Surrogate-model predictions

Calculations on the Y$_{\mathrm{Ga}}$-Va$_{\mathrm{Ga}}$ complex in hexagonal GaN with ML-estimated HSE06 yield a binding energy (positive if they attract) (Fermi level at the conduction band's bottom) of 0.57 eV.
Calculations on Sr substituting for Hf complexed with a vanadium interstitial defect in monoclinic HfO$_{2}$ with ML-predicted HSE06 yield a binding energy (positive if they attract) (Sr_Hf(-2) + vanadium_i(+3) → Sr_Hf–vanadium_i(+1)) of 1.9 eV.
With ML-estimated HSE06, we obtain for the Br$_{\mathrm{O}}$-Li$_{\mathrm{Zn}}$ complex in InGaZnO$_{4}$ (space group P2/m) (chemically ordered alloy) a binding energy (positive if they attract) (between neutral defects) of 3.17 eV.
With ML-HSE06, we obtain for interstitial C next to interstitial Na in 4H-SiC (space group P63mc) a binding energy (positive if they attract) (between neutral defects) of 1.99 eV.